Estimated by a model fitted to DFT

At the ML-HSE06 hybrid DFT level, Pt migration by the interstitial mechanism in BN (P63/mmc) (hexagonal, charge +2) shows a migration barrier of 0.61 eV.

At the surrogate HSE06 hybrid DFT level, migration of the copper interstitial in wurtzite zinc oxide (No. 186) (doubly positive) shows a migration barrier of 0.57 eV.